At the ML-r²SCAN, quasi-harmonic to first order level, K3Hf4Zr2N3 [P6_3/mmc, hexagonal] shows a r²SCAN orientation-averaged coefficient of linear thermal expansion at 300 K of 11.5 10⁻⁶/K. According to ML-r2SCAN meta-GGA, TaTi3Nb3V [P1] has an average linear thermal expansion coefficient at 300 K of 7.5 10⁻⁶/K. According to ML-r2SCAN meta-GGA, POV [P2_1/c, monoclinic] has an average linear thermal expansion coefficient at 300 K of 8.3 10⁻⁶/K. At the ML-r²SCAN, quasi-harmonic to first order level, aluminum antimonate [P2/c, monoclinic] shows a r²SCAN orientation-averaged coefficient of linear thermal expansion at 300 K of 4.9 10⁻⁶/K. According to ML-r²SCAN+rVV10, Mn11Cr4Pb3Se20 [P1, triclinic] has an average linear thermal expansion coefficient at 300 K of 11.8 10⁻⁶/K. According to ML-r2SCAN meta-GGA, SrCu2 [P6/mmm] has an average linear thermal expansion coefficient at 300 K of 16.6 10⁻⁶/K. At the ML-r²SCAN, quasi-harmonic to first order level, NaMg2Si [P2_1/m, monoclinic] shows a r²SCAN orientation-averaged coefficient of linear thermal expansion at 300 K of 24.1 10⁻⁶/K. According to ML-r²SCAN+rVV10, quasi-harmonic to first order, Tl2Co3Bi2TeSe6 [R3m, rhombohedral] has a r²SCAN orientation-averaged coefficient of linear thermal expansion at 300 K of 14.8 10⁻⁶/K. According to ML-r²SCAN+rVV10, quasi-harmonic to first order, Nb3Ni5Sb5 [C2, monoclinic] has a r²SCAN orientation-averaged coefficient of linear thermal expansion at 300 K of 7.9 10⁻⁶/K. According to ML-r2SCAN meta-GGA, ZrPt2Se4O2 [P3, trigonal] has an average linear thermal expansion coefficient at 300 K of 8.3 10⁻⁶/K. According to ML-r²SCAN, quasi-harmonic to first order, SrRhPdP2 [I-4m2, tetragonal] has a r²SCAN orientation-averaged coefficient of linear thermal expansion at 300 K of 15.4 10⁻⁶/K. According to ML-r2SCAN meta-GGA, Sr5Si3O13 [P6_3/m, hexagonal] has an average linear thermal expansion coefficient at 300 K of 8.3 10⁻⁶/K. At the ML-r²SCAN, quasi-harmonic to first order level, EuFe4As12 [Im-3, cubic] shows a r²SCAN orientation-averaged coefficient of linear thermal expansion at 300 K of 9.8 10⁻⁶/K. According to ML-r²SCAN, quasi-harmonic to first order, YNi4Zn8 [R-3m, rhombohedral] has a r²SCAN orientation-averaged coefficient of linear thermal expansion at 300 K of 15.1 10⁻⁶/K. According to ML-r²SCAN, quasi-harmonic to first order, Th6AsS4 [C2/m] has a r²SCAN orientation-averaged coefficient of linear thermal expansion at 300 K of 8.7 10⁻⁶/K. According to ML-r²SCAN, quasi-harmonic to first order, Ti10GaBO21 [Pna2_1, orthorhombic] has a r²SCAN orientation-averaged coefficient of linear thermal expansion at 300 K of 6.0 10⁻⁶/K. According to ML-r²SCAN, quasi-harmonic to first order, La2Ni2Zn15 [R-3m, rhombohedral] has a r²SCAN orientation-averaged coefficient of linear thermal expansion at 300 K of 18.0 10⁻⁶/K. At the ML-r2SCAN meta-GGA level, V2B3 [Cmcm, orthorhombic] shows an average linear thermal expansion coefficient at 300 K of 5.4 10⁻⁶/K. According to ML-r²SCAN, quasi-harmonic to first order, Sc6Fe16Ga7Pd [Fm-3m, cubic] has a r²SCAN orientation-averaged coefficient of linear thermal expansion at 300 K of 9.8 10⁻⁶/K. At the ML-r2SCAN meta-GGA level, Pr2US5 [Pnma] shows an average linear thermal expansion coefficient at 300 K of 11.6 10⁻⁶/K. According to ML-r²SCAN, quasi-harmonic to first order, Mg2PbZrO6 [P1, triclinic] has a r²SCAN orientation-averaged coefficient of linear thermal expansion at 300 K of 7.7 10⁻⁶/K. According to ML-r²SCAN, quasi-harmonic to first order, Sc7ZrW4N16 [Pm, monoclinic] has a r²SCAN orientation-averaged coefficient of linear thermal expansion at 300 K of 5.2 10⁻⁶/K. At the ML-r²SCAN, quasi-harmonic to first order level, Ti3V5CrGeC4 [Cm] shows a r²SCAN orientation-averaged coefficient of linear thermal expansion at 300 K of 6.3 10⁻⁶/K. According to ML-r2SCAN meta-GGA, dibarium ferrite [Cmcm, orthorhombic] has an average linear thermal expansion coefficient at 300 K of 12.8 10⁻⁶/K.